ML-HSE06 predicts that Rb2Sr2Ca5 (P4/nmm) has a predicted band-gap energy of 0.00 eV.
ML-HSE06 gives TaAsO4 (P-1) an electronic part of the relative permittivity (εel) of 4.24.
an ML model of a dielectric-dependent hybrid + spin-orbit coupling predicts that the LaScO3/PbHf0.5Sn0.5O3 interface on a (001) KNbO3 substrate (remark: this method failed a lab check) has a valence band offset of the first layer with respect to the second layer of -0.59 eV.
ML-r2SCAN predicts that amorphous IGZO (Zn:Ga:In = 51:32:17) (remark: a learned potential made the glass) has a static relative permittivity of 13.0.
ML-HSE06 gives Pb2In5Te2 (Pmm2) a predicted band-gap energy of 0.00 eV.
an ML model of a learned potential gives amorphous Ge41As9Se50 a volumetric mass density of 4.54 g/cm^3.
ML-r2SCAN+U gives PdLiPO4 (C2/c) a ΔHf of -1.98 eV per atom.
ML-HSE06 predicts that the O vacancy (V_O) in La2MgO4 (Fd-3m) (remark: further charges may be stable) has an E(1+/0) - E_VBM of 4.12 eV.